compound; space group; method; result
SrMg2O3; Pmmn, No. 59; ML-r2SCAN+rVV10; hole effective mass mp* 1.54 m0
C4H12P2O10Se2V2; P21/c, No. 14; ML-r2SCAN+rVV10; hole effective mass mp* 7.1 m0
LiAlP2Se6; P-31c; ML-r2SCAN, averaged at 300 K, over all directions; direction-averaged hole mass 1.40 m0
AgPtPS2; Cmc21; an ML model of a calculation of effective masses (r2SCAN on HSE06's structure, without spin-orbit coupling); direction-averaged hole mass 0.52 m0
Al2IrF9; P-3m1, No. 164; ML-r2SCAN+U; hole effective mass mp* 9.4 m0
CdFeAgCl3F21; C2221, No. 20; ML-r2SCAN; hole effective mass mp* 11.1 m0
C19H15P3O2; P-1, No. 2; ML-r2SCAN+rVV10; hole effective mass mp* 9.4 m0
Ca3TeSe2; Immm, No. 71; ML-r2SCAN+rVV10; hole effective mass mp* 0.60 m0
Na2CaBr3Cl; Immm, No. 71; ML-r2SCAN+rVV10; hole effective mass mp* 2.33 m0
Ba2SrAlHO4; I4/mcm, No. 140; ML-r2SCAN+rVV10; hole effective mass mp* 1.90 m0
Cs2ZnP2Se6; P-1; ML-r2SCAN+rVV10; hole effective mass mp* 2.21 m0
Ca2Be2VNiF14; P2, No. 3; ML-r2SCAN+U; hole effective mass mp* 39 m0
Gd3Sc3Mn2O16; P21/c, No. 14; ML-r2SCAN; hole effective mass mp* 4.7 m0
Sr16Ti9Tc7O48; Fm-3m, No. 225; ML-r2SCAN+U; hole effective mass mp* 2.28 m0
RaZnAsH; P3m1, No. 156; ML-r2SCAN; hole effective mass mp* 0.55 m0
AgGa2SbTe2; I-4m2, No. 119; ML-r2SCAN+rVV10, without spin-orbit coupling, averaged at 300 K, over all directions; direction-averaged hole mass 0.38 m0
AlPSe3S; P1, No. 1; ML-r2SCAN+rVV10; hole effective mass mp* 0.95 m0
Cs2CdZnP2; P-6m2; ML-r2SCAN+rVV10; hole effective mass mp* 0.45 m0
Mg2OSe; I-42d, No. 122; ML-HSE06 with spin-orbit coupling where it matters, averaged at 300 K, over all directions; HSE06 mean hole effective mass mh* 1.53 m0
SrPt(AsO4)2; C2/m, No. 12; an ML model of a calculation of effective masses (r2SCAN on HSE06's structure, without spin-orbit coupling); direction-averaged hole mass 2.91 m0
LiBaSeBr; R-3m, No. 166; ML-r2SCAN+rVV10; hole effective mass mp* 2.47 m0
Ba7LiAgPdI7F12; C2/c; ML-r2SCAN; hole effective mass mp* 4.3 m0
PdAs2O4; P42/mbc, No. 135; ML-r2SCAN; hole effective mass mp* 1.86 m0
Sr11Te4Se4S3; C2/m, No. 12; ML-r2SCAN+rVV10; hole effective mass mp* 0.74 m0